The room-temperature ML-estimated heat conductivity in orthorhombic Ca$_4$Zr$_3$S$_{10}$ (Fmmm) is 0.0154 W/(cm K).
The room-temperature ML-estimated formation energy in AgPdNO is -0.03 eV atom⁻¹.
The room-temperature ML-estimated mean atomic volume in CuH6C4AsO4 is 10.6 Å³/atom.
The room-temperature ML-estimated photoelectric work function in LaAl$_{1.07}$Si$_{0.93}$ is 4.72 eV.
The room-temperature ML-estimated highest phonon frequency in Eu$_{1.6}$Dy$_{0.4}$O$_3$ is 558 cm-1.
The room-temperature ML-estimated band gap in Sn$_2$SbS$_{1.7}$Se$_{0.3}$I$_3$ is 1.47 electron volts.
The room-temperature ML-estimated bulk modulus in Sr0.2Eu0.8NiTe3 is 42.5 gigapascals.
The room-temperature ML-estimated heat conductivity in tetragonal LiY$_{0.99}$Er$_{0.01}$F$_4$ (I4$_1$/a) is 0.070 W/(cm K).
The room-temperature ML-estimated bulk modulus in Pd$_2$Pt is 227 gigapascals.
The room-temperature ML-estimated formation energy in Mn$_3$S$_2$ is -0.70 eV atom⁻¹.
The room-temperature ML-estimated band gap in Ga$_5$Sn(PbS$_3$)$_4$ is 2.22 electron volts.
The room-temperature ML-estimated band gap in trigonal Na$_{2.9}$Rb$_{0.1}$ReO$_5$ (space group P3$_1$) is 3.24 electron volts.